Estimated by a model fitted to DFT

According to ML-estimated r2SCAN+rVV10, trigonal Ti3O(10-10) covered by tetragonal Zr9S2(001) has an interface separation energy of 3.67 J m-2.